| Formula | Space group | System | Theory | Remark | Result |
|---|---|---|---|---|---|
| 1L-MoSSe (Se side down)/Ti3C2Cl2 interface | - | - | ML-r²SCAN+rVV10 with HSE06 band edges | this method failed a lab check | n-type Schottky barrier 1.00 eV |
| glassy In26.1Zn11.2Zr4.1O58.6 | - | - | ML-r²SCAN with HSE06's shift | a learned potential made the glass; this method failed a lab check | predicted Tauc-plot optical bandgap 2.33 eV |
| cubic NbN(100) on top of CuSe2(010) | - | - | ML-r²SCAN+rVV10 | this method failed a lab check | work of separation W_sep 1.65 J m-2 |
| junction between AlxGa1−xN (x = 0.5) and In0.1875Al0.5625Ga0.25N on AlN(0001) | - | - | ML-HSE06+SOC | this method failed a lab check | conduction band lineup (In0.1875Al0.5625Ga0.25N measured from Al0.5Ga0.5N) -0.62 eV |
| largely disordered Ni3Sr on amorphous SiO2 | - | - | ML-DFT-r2SCAN | a learned potential made the glass; this method failed a lab check | effective workfunction Φ_eff 3.06 eV |
| TeFe2Ga3 | Cmmm | (110) surface | ML-RPBE | - | E_ads(N) from RPBE 0.37 eV |
| amorphous Si66B31Hf3 oxide | - | - | ML-r²SCAN+rVV10 | a learned potential made the glass | energy of formation ΔE_f -2.87 eV per atom |
| R-3m Ba3Nb2O8(0001) on Pnma LaBO3(101) | - | - | ML-r²SCAN+rVV10 with HSE06 band edges | - | valence band lineup (Ba3Nb2O8 measured from LaBO3) -0.10 eV |
| Sr2BiNbO6 | Fm-3m | O vacancy (v_{O}) diffusion, ion charge: -2, path: the easiest | ML-r²SCAN on a learned potential's paths | - | migration barrier E_m 0.67 eV |
| PbBa3 | Fm-3m | - | ML-DFT-HSE06 | - | predicted band gap E_g 0.00 eV |
| TaOI2Br | C2/m | (2 0 -1)-oriented surface | ML-r²SCAN+rVV10 | - | ionization potential (IP) 6.14 eV |
| Tm2InTe | Cmcm | - | ML-DFT-r2SCAN | - | formation energy from the elements -1.04 eV per atom |
| Fe(110) on TiSi2(010) (C49 structure) | - | - | ML-r²SCAN+rVV10 | this method failed a lab check | work of separation W_sep 3.92 J m-2 |
| amorphous Si65W26Al9 oxide | - | - | ML-r²SCAN+rVV10 | a learned potential made the glass | energy of formation ΔE_f -2.70 eV per atom |
| AlN/In0.0625Al0.625Ga0.3125N on GaN(10−10) | - | - | ML-HSE06+SOC | this method failed a lab check | conduction band lineup (In0.0625Al0.625Ga0.3125N measured from AlN) -0.77 eV |
| K3Gd3TmP2RuO15 | P-3m1 | - | ML-DFT-r2SCAN | - | formation energy from the elements -2.82 eV per atom |
| LiGeSi3As4 | C2/m | - | ML-r²SCAN+rVV10 | - | modulus of elasticity in shear 18.5 GPa |
| Ca4MgCd3Se8 | P3m1 | - | ML-DFT-r2SCAN | - | modulus of elasticity in shear 16.8 GPa |
| Ra2Cu2VBr12 | P-1 | - | ML-r²SCAN+U | - | formation energy from the elements -1.27 eV per atom |
| Sr8CeZr7O24 | P-1 | - | ML-DFT-r2SCAN | - | static dielectric constant 34.2 |
| CrTi3C4 | Pm-3m | - | ML-DFT-r2SCAN | - | modulus of elasticity in shear 204 GPa |
| ThNiSn(110)/Sr2B2O5(001) | - | - | ML-r²SCAN+rVV10 with HSE06 band edges | - | valence band lineup (ThNiSn measured from Sr2B2O5) 4.38 eV |
| Tl3GaP4 | P-43m | Tl vacancy (v_{Tl}) diffusion, ion charge: 3, path: the easiest | ML-HSE06 on a learned potential's paths | - | migration barrier E_m 1.28 eV |
| Nb3Sn/GaN(10-10) Schottky contact | - | - | ML-DFT-r2SCAN | - | interface energy per unit area 1.11 J m-2 |
| Ag6ScF12 | P-1 | - | ML-DFT-HSE06 | - | high-frequency dielectric constant 4.49 |
| BaSrBi | Cmcm | (0 1 0)-oriented surface | ML-r²SCAN+rVV10 | - | surface energy γ 0.44 J m-2 |
| C3H4OSe2S | P-1 | - | ML-r²SCAN+rVV10 | - | hole effective mass 2.66 m_e |
| Ca2PI(10-14)/Cu3NbSe4(100) | - | - | ML-r²SCAN+rVV10 with HSE06 band edges | - | valence band lineup (Ca2PI measured from Cu3NbSe4) 0.88 eV |
| CaRh3Nb | P4/mmm | - | ML-DFT-r2SCAN | - | free-carrier plasma frequency 3.57 eV |
| In0.6875Ga0.3125As0.8125Sb0.1875/MgSe on GaSb(001) | - | - | ML-HSE06+SOC | this method failed a lab check | conduction band lineup (MgSe measured from In0.6875Ga0.3125As0.8125Sb0.1875) 1.25 eV |
| Ca2ScSbO6 | P21/c | Fe on Sc's site | ML-r²SCAN with HSE06 band edges | further charges may be stable | donor level (+/0) above E_v 1.21 eV |
| MgV2O2(BO3) | Pbam | - | ML-r²SCAN+U | - | average electron effective mass 5.5 m_e |